Surrogate-model predictions

P63/mmc Ru(10-10) on P21/c TaON(100) was studied in estimated r²SCAN+rVV10 (remark: this method failed a lab check: work of separation), where its work of separation equals 1.72 J/m².
Within estimated r²SCAN+rVV10, ScAuSn(110) with a HfGe2(010) overlayer (remark: this method failed a lab check: work of separation) is found to have a work of separation of 2.26 J/m².
Within estimated r²SCAN+rVV10, ScRh3(100) with a SrPd2(100) overlayer is found to have a work of separation of 3.21 J/m².
Within estimated r²SCAN+rVV10, GdScO3(001) with a ScSe(100) overlayer (remark: this method failed a lab check: work of separation) is found to have a work of separation of 1.28 J/m².
InPO4(011) with a Ta3N5(110) overlayer was studied in estimated r²SCAN+rVV10, where its work of separation equals 1.45 J/m².
TaP(001) with a Hf(0001) overlayer was studied in estimated r²SCAN+rVV10, where its work of separation equals 4.76 J/m².
Within estimated r²SCAN+rVV10, LiZnN(110) with a Pd(110) overlayer (remark: this method failed a lab check: work of separation) is found to have a work of separation of 2.46 J/m².
tetragonal HfO2(101) with a MgPd(110) overlayer was studied in estimated r²SCAN+rVV10 (remark: this method failed a lab check: work of separation), where its work of separation equals 1.22 J/m².